A fitted model's guesses for possibly hypothetical materials (not first-principles results)

Within ML-r2SCAN+rVV10, the (11-20) surface of Na3SbS3 (R3m) is found to have a γ_surf of 0.45 J/m2.
Within ML-DFT (r2SCAN), a (20-1)-oriented surface of monoclinic Al2GeNi9Ti6 (P2_1/m) is found to have a γ_surf of 2.05 J/m2.
The (103) surface of SrCu2O4 (I41/a) was studied in ML-DFT (r2SCAN), where its γ_surf equals 1.29 J/m2.
A (100)-oriented surface of tetragonal AlN2Ti (P4/nmm) was studied in ML-DFT (r2SCAN), where its γ_surf equals 1.79 J/m2.